A fitted model's guesses for materials that may not exist (not calculations)

With ML-r2SCAN, quasi-harmonic to first order, we obtain for Nb3S (Pm-3n, #223) a direction-averaged linear expansion coefficient αL(300 K) computed with the r2SCAN functional of 7.6 ppm/K.
With ML-HSE06 hybrid DFT, we obtain for substitutional Tb on the Sr site in SrSc2Tl3BrO5 (I41/a, #88) (remark: further charges may be stable; 4f levels left out) a trap level Et − Ev (0/-) of 2.95 eV.
With ML-r2SCAN meta-GGA, we obtain for a (010)-oriented surface of Ba10Nb2Fe5Sb3O30 (P21, #4) a γ_surf of 1.03 J/m^2.
Calculations on Zr2Ga on GaAs(001) with ML-r2SCAN meta-GGA yield an interfacial energy of -0.16 J/m^2.
With ML-DD-RSH-CAM, we obtain for a F self-interstitial in lithium hexafluoroniobate (R-3, #148) (remark: further charges may be stable) a trap level Et − Ev (+/0) of 3.73 eV.
With ML-r2SCAN meta-GGA, we obtain for the amorphous Al2O3–crystalline Zr3TaN4 interface (remark: a learned potential made the glass) a work per unit area to separate the interface without relaxation of 0.90 J/m^2.
Calculations on a neutral Cs-site vacancy in CsCr(SO4)2 (P-3, #147) (Cs-rich growth conditions) with ML-r2SCAN+U yield an energy of formation of 6.01 eV.
With ML-r2SCAN meta-GGA, we obtain for the (112) surface of Ca2SiO4 (Pbcm) a γ_surf of 1.13 J/m^2.